Estimated by a model fitted to DFT

Si-terminated RuSi (111)/Ni (111) interface by ML-r²SCAN+rVV10 (remark: this method has passed no lab check, and failed one on pairs that react) -> interface separation energy 4.02 J/m2
cubic LaRu$_2$ (110)/cubic Si (110) by ML-r²SCAN+rVV10 (remark: this method failed a lab check: work of separation) -> work of separation per unit area 3.8 J/m2
trigonal Ta$_2$C (0001)/cubic LiBr (100) by ML-r²SCAN+rVV10 (remark: this method failed a lab check: work of separation) -> work of separation per unit area 0.55 J/m2
cubic TiRu (100)/trirutile MgSb$_2$O$_6$ (001) by ML-r²SCAN+rVV10 (remark: this method failed a lab check: work of separation) -> work of separation per unit area 5.45 J/m2
R-3m Bi4Se3(0001) on Pm-3m TmAu(111) by ML-r²SCAN+rVV10 -> work of separation per unit area 2.25 J/m2
hexagonal MgB$_2$ (10$\bar{1}$0)/cubic HfO$_2$ (110) by ML-r²SCAN+rVV10 (remark: this method failed a lab check: work of separation) -> work of separation per unit area 2.3 J/m2
Fm-3m Pb(111) on Pnma Ni2Si(101) by ML-r²SCAN+rVV10 -> work of separation per unit area 2.09 J/m2
Im-3m Mo(111) on Fd-3m Pd13Te3(111) by ML-r²SCAN+rVV10 -> work of separation per unit area 4.78 J/m2
P63/mcm Zr5Si3(0001) on P63/mmc Ti3AlC2(0001) by ML-r²SCAN+rVV10 -> work of separation per unit area 3.95 J/m2
B2 TiTc (110)/tetragonal WB (112) by ML-r²SCAN+rVV10 -> work of separation per unit area 5.21 J/m2
W$_2$B (101)/RuAl (110) interface by ML-r²SCAN+rVV10 (remark: this method has passed no lab check, and failed one on pairs that react) -> interface separation energy 4.78 J/m2
Pm-3m AuZn(111) on I4/mmm TiAl3(001) by ML-r²SCAN+rVV10 -> work of separation per unit area 2.94 J/m2
P63/mmc Tl(10-11) on R-3m TlBiTe2(01-12) by ML-r²SCAN+rVV10 (remark: this method failed a lab check: work of separation) -> work of separation per unit area 0.63 J/m2
fcc Pb (100)/tetragonal TiH$_2$ (101) by ML-r²SCAN+rVV10 -> work of separation per unit area 1 J/m2
tetragonal Ba$_3$SiO$_5$ (112)/SiC (110) (F$\bar{4}$3m) by ML-r²SCAN+rVV10 -> work of separation per unit area 0.89 J/m2
NaCl-type NdTe (100)/hexagonal Co (10$\bar{1}$0) by ML-r²SCAN+rVV10 -> work of separation per unit area 2.08 J/m2
β-gallia-structured Al$_2$O$_3$ (100)/Sc (0001) interface by ML-r²SCAN+rVV10 (remark: this method failed a lab check: a work of adhesion's change between two substrates) -> interface separation energy 1.42 J/m2
P-4m2 AlInAs2(100) [zincblende (110)] on Pa-3 PtAs2(100) by ML-r²SCAN+rVV10 -> work of separation per unit area 1.46 J/m2
hexagonal Ti$_2$AlC (0001)/cubic AlSb (111)A by ML-r²SCAN+rVV10 (remark: this method failed a lab check: work of separation) -> work of separation per unit area 2.89 J/m2
R-3m KSmS2(10-14) on Fd-3m ZnGa2O4(100) by ML-r²SCAN+rVV10 -> work of separation per unit area 1.28 J/m2
trigonal Sb$_2$Te (0001)/orthorhombic SrSn (010) by ML-r²SCAN+rVV10 -> work of separation per unit area 0.75 J/m2
cubic Ca (100)/tetragonal AgLaOS (001) by ML-r²SCAN+rVV10 (remark: this method failed a lab check: work of separation) -> work of separation per unit area 2.77 J/m2
InTaO$_4$ (010)/Tl (0001) interface by ML-r²SCAN+rVV10 (remark: this method failed a lab check: a work of adhesion's change between two substrates) -> interface separation energy 0.71 J/m2
Fm-3m HoAs(100) on I41md NbAs(001) by ML-r²SCAN+rVV10 -> work of separation per unit area 2.42 J/m2